## O$_{22}$SiTc$_3$Ti$_7$ [P$\bar{1}$], temperature: 300
ML-r²SCAN results
mean κ$_{lat}$ at room temperature with no phonon–isotope scattering (r2SCAN phonon BTE): 8.7 W/m-K

## MgBi4SnS8 [Pm], at 300 K
ML-r²SCAN results
isotopically pure κ$_{ph}$: 0.99 W/m-K

## BaKMoO$_6$Sc [C2/c], at T = 300 K
ML-r²SCAN results
isotopically pure κ$_{ph}$: 3.04 W/m-K

## NbO$_5$Ru [P4/ncc], at T = 300 K
ML-r2SCAN+rVV10 results
isotopically pure κ$_{ph}$: 9.2 W/m-K

## SrPuMnF7 [I4/mcm], at 300 K
ML-r2SCAN+U results
isotopically pure κ$_{ph}$: 2.30 W/m-K

## Cs2CuVSe2Te2 [P2], temperature: 300
ML-r²SCAN results
mean κ$_{lat}$ at room temperature with no phonon–isotope scattering (r2SCAN phonon BTE): 0.46 W/m-K

## thallium gallium diselenide [I4/mcm], at T = 300 K
ML-r2SCAN+rVV10 results
isotopically pure κ$_{ph}$: 0.90 W/m-K

## GeLa$_2$O$_7$Ti [C2/c], temperature: 300
ML-r²SCAN results
mean κ$_{lat}$ at room temperature with no phonon–isotope scattering (r2SCAN phonon BTE): 2.75 W/m-K

## Zn3Cd2In5Se10 [P-3m1], at 300 K
ML-r2SCAN+rVV10 results
isotopically pure κ$_{ph}$: 2.67 W/m-K

## lithium disilicate [Pbcn], temperature: 300
ML-r²SCAN results
mean κ$_{lat}$ at room temperature with no phonon–isotope scattering (r2SCAN phonon BTE): 8.2 W/m-K

## Sr2LuAlS5 [Cmc21], at 300 K
ML-r²SCAN results
isotopically pure κ$_{ph}$: 2.37 W/m-K

## CaMnNaO$_4$ [P$\bar{1}$], at T = 300 K
ML-r2SCAN+U results
isotopically pure κ$_{ph}$: 1.86 W/m-K

## Ca$_3$O$_{13}$P$_4$ [P$\bar{1}$], at T = 300 K
ML-r²SCAN results
isotopically pure κ$_{ph}$: 1.29 W/m-K

## AuCu$_7$Ge$_2$P$_{16}$ [P$\bar{4}$2m], at T = 300 K
ML-r²SCAN results
isotopically pure κ$_{ph}$: 1.44 W/m-K

## Al$_2$CaO$_7$Sb$_2$ [R32]
ML-r²SCAN results
mean κ$_{lat}$ at room temperature with no phonon–isotope scattering (r2SCAN phonon BTE): 5.1 W/m-K

## CdInSbS [Pmn21], temperature: 300
ML-r2SCAN+rVV10 results
mean κ$_{lat}$ at room temperature with no phonon–isotope scattering (r2SCAN phonon BTE): 6.6 W/m-K

## thulium oxysulfide [P$\bar{3}$m1], at T = 300 K
ML-r²SCAN results
isotopically pure κ$_{ph}$: 16.9 W/m-K

## Li2CdSnS4 [I-42m], at 300 K
ML-r2SCAN+rVV10 results
isotopically pure κ$_{ph}$: 7.2 W/m-K

## AcHo3S6 [P21/m], at 300 K
ML-r²SCAN results
isotopically pure κ$_{ph}$: 3.23 W/m-K

## Ca2LaYGa2O8 [Pmc21], temperature: 300
ML-r²SCAN results
mean κ$_{lat}$ at room temperature with no phonon–isotope scattering (r2SCAN phonon BTE): 2.76 W/m-K

## AlInS$_2$Se [Cc], at T = 300 K
ML-r2SCAN+rVV10 results
isotopically pure κ$_{ph}$: 3.6 W/m-K

## BiCa$_{23}$KO$_{32}$Zr$_3$ [Amm2], at T = 300 K
ML-r²SCAN results
isotopically pure κ$_{ph}$: 5.3 W/m-K

## AlBa$_2$NO$_2$ [Cmc2$_1$], at T = 300 K
ML-r²SCAN results
isotopically pure κ$_{ph}$: 2.40 W/m-K

## CuGaO(NbO4) [C2/c], at 300 K
ML-r2SCAN+U results
isotopically pure κ$_{ph}$: 4.5 W/m-K